Neural-network predictions:

| formula | symmetry | theory | electron effective mass [m_e] |
|---|---|---|---|
| triclinic HoGaBr₆ | P1̄ | ML-r2SCAN+rVV10 | 1.04 |
| monoclinic Na₂PtY₂O₆ | C2/m | ML-r²SCAN | 3.0 |
| orthorhombic CdAlAsSe | Pca2₁ | ML-r²SCAN | 0.136 |
| Sr4Sn2GeO8 | P21 | ML-r²SCAN | 0.94 |
| α-lithium hexahydroaluminate | - | ML-r2SCAN+rVV10 | 0.55 |
| monoclinic K₄Ca₄Gd₂Zr₂Ti₉O₃₂ | C2/m | ML-r2SCAN+U | 1.07 |
| hexagonal ScMg₂CdP₃ | P6₃/mmc | ML-r²SCAN | 0.65 |
| tetragonal Ag₂HoBSe₄ | I4̄ | ML-r2SCAN+rVV10 | 0.31 |
| triclinic CrWCl₂O₄F₂ | P1̄ | ML-r2SCAN+rVV10 | 6.5 |
| monoclinic TbFe₉Co₂As₃O₂₃ | C2/c | ML-r2SCAN+U | 5.1 |
| tetragonal Li₂TlBSe₄ | I4̄ | ML-r2SCAN+rVV10 | 0.41 |
| tetragonal Li₃Cd₂F₇ | I4/mmm | ML-r²SCAN | 0.60 |
| NaSiSe2 | C2/m | ML-r2SCAN+rVV10 | 0.51 |
| cubic Ti₃Sb₂Se₅ | I4̄3m | ML-r²SCAN | 0.90 |
| monoclinic CrIrBr₆ | C2 | ML-r2SCAN+U+rVV10 | 3.6 |
| trigonal Sr₂(CN₂)F₂ | P3̄m1 | ML-r²SCAN | 0.58 |